Estimated by a model fitted to DFT

[ML-estimated r2SCAN+rVV10] fcc Cu (100) on orthorhombic Sr3P4 (110) (remark: this method failed a lab check: work of separation): W_sep = 1.4 J m⁻²
[ML-estimated r2SCAN+rVV10] B2 PrMg (110) on trigonal HfTe2 (0001): W_sep = 1.3 J m⁻²